Within ML-r²SCAN+rVV10 with HSE06 band edges, a substitutional antimony impurity at the tellurium site (Sb_Te) in orthorhombic Cs2 Te3 (Cmc2_1, no. 36) (remark: further charges may be stable) is found to have a (+/0) level relative to the valence band maximum of 0.20 eV.
Within ML-r²SCAN+rVV10, a neutral boron vacancy (V_B) in monoclinic B1 Ta1 Te4 Tl2 (C2/c, no. 15) (B-rich regime) is found to have a formation enthalpy of 0.97 eV.
X2-type Dy2SiO5 was studied in ML-r²SCAN+D4, where its shear modulus equals 59 GPa.
Within ML-DFT-r2SCAN, tetragonal Ir5 Mn1 Ti4 (P4/mmm, no. 123) is found to have an estimated band gap of 0.00 eV.